Crystal; Space group; Theory; low-frequency dielectric constant
ZnFe2(AsO4)2(OH)2; P21/c; ML-r2SCAN+U and HSE06; 10.4
KLuTe2; R-3m; ML-r2SCAN and r2SCAN+rVV10; 11.4